# Properties predicted by machine learning for known or invented materials (not calculations)

Task: estimate the ML-RPBE result for the (110) surface of MgGeP2 (space group I-42d).
Answer: ΔE$_{ads}$(OH) at the RPBE level -0.41 eV

Task: estimate the ML-DFT (r2SCAN) result for Pd and Ga on each other's sites in Y3Sc3Ga16Pd6 (space group Immm) (charge: 0).
Answer: antisite pair formation energy (nearby sites) 0.51 eV

Task: estimate the ML-DFT (r2SCAN) result for Zn$_{3}$SnSe$_{2}$F$_{6}$ (space group Ccc2, #37).
Answer: electron effective mass 0.37 m₀

Q: What does ML-r2SCAN+rVV10 with HSE06 band edges give for Fm-3m NdTe(100) on F-43m AlSb(110) (remark: this method failed a lab check; 4f levels left out)?
A: The electron Schottky barrier is 0.95 eV.

Task: estimate the ML-DFT (r2SCAN) result for the (10$\bar{1}$1) face of Ta$_{2}$V$_{3}$Ge (space group P6$_{3}$/mmc, #194).
Answer: surface energy σ 2.70 J/m^2

Task: estimate the ML-DFT (r2SCAN) result for NiGa on AlGaN2(000-1).
Answer: interfacial energy 1.73 J/m^2

Task: estimate the ML-DFT (r2SCAN) result for PrVN$_{2}$ (space group Pmmn, #59).
Answer: E$_{form}$ -1.42 eV/atom

Q: What does ML-DFT (r2SCAN) give for RbPF6 (space group R-3)?
A: The effective mass of holes is 22.0 m₀.